Surrogate-model predictions

formula	system	theory	remark	acceptor ionization energy (0/-) [eV]
zincblende GaAs	hafnium incorporated on the gallium sublattice next to a vacant gallium site	ML-predicted hybrid DFT (HSE06)	shallow levels aren't counted	0.21